interface of Ge0.75Si0.25 with Sn0.125Pb0.875, (001) orientation, at the in-plane lattice constant of Si0.75Ge0.25 | ML-HSE06 + spin-orbit coupling (remark: this method failed a lab check) | valence band offset of Si0.25Ge0.75 with respect to Pb0.875Sn0.125 -0.5 eV
interface of GaP0.375As0.625 with In0.875Ga0.125As0.3125P0.6875, (001) orientation, at the in-plane lattice constant of GaAs | ML-HSE06 + spin-orbit coupling (remark: this method failed a lab check) | valence band offset of GaAs0.625P0.375 with respect to In0.875Ga0.125As0.3125P0.6875 0.0 eV
Al0.625Ga0.375As0.3125P0.6875/Hg0.5Zn0.5S on GaAs(001) | ML-HSE06 + spin-orbit coupling (remark: this method failed a lab check) | valence band offset of Al0.625Ga0.375As0.3125P0.6875 with respect to Hg0.5Zn0.5S 0.5 eV
interface of Ga0.625In0.375As with Al0.5In0.5P, (001) orientation, at the in-plane lattice constant of Al0.3125Ga0.6875P | ML-HSE06 + spin-orbit coupling (remark: this method failed a lab check) | valence band offset of In0.375Ga0.625As with respect to In0.5Al0.5P 1.0 eV